Estimates, from a fitted model

Columns: ML-estimated bulk modulus [gigapascals]; ML-estimated thermal conductivity [W m⁻¹ K⁻¹]; ML-estimated Debye temperature [kelvins]; ML-estimated highest phonon frequency [cm⁻¹]; ML-estimated Young modulus [GPa]
Zn0.996Fe0.003Mg0.001CO3 = 130 3.50 544 1400 141
Ta3In0.539B3.96N0.04 = 260 34.7 514 810 422
Zn0.98Mn0.02Br2H2 = 11 1.29 149 1900 15.5
Tb2Se3 = 75 1.36 239 210 86
Al0.7Fe0.3O2H = 130 5.2 733 2100 205
Zr0.9Ga0.6Fe6Sn5.4 = 120 3.08 355 290 165
SbRhVSi = 140 9.8 304 390 161
MnCoPd = 140 39.2 345 260 171
Fe6C = 160 13.5 391 630 177
Fe1.66Cu0.34SiSe4 = 49 1.79 242 480 58
LiF0.15Cl0.85 = 38 2.59 435 270 56
Gd2Si4P6C = 76 3.56 398 660 116
Cd0.88Zn0.12O (Fm-3m) = 150 4.24 352 400 131
K3AgBe2F8 = 36 1.31 286 840 36.2
BaAs0.05Te0.95 = 33 2.65 171 110 45.5
Y11Ho5O24 = 150 7.5 445 620 176
Y0.08La0.92AlO3 = 190 7.6 570 760 272
KYbPt3S8 = 40 3.49 204 400 51
Ce0.12Gd0.88 = 35 6.3 166 120 52
PbZr0.9Sn0.1O3 = 110 1.66 362 750 142
CoLa2O8Te2 = 70 1.32 320 750 94
Nb2N3 = 310 13.0 633 750 401
Eu2BaCu2(SbO4)2 = 90 2.14 301 650 102
Li1.4Na0.6MgC2O6 (R-3m, rhombohedral) = 69 2.88 559 1500 99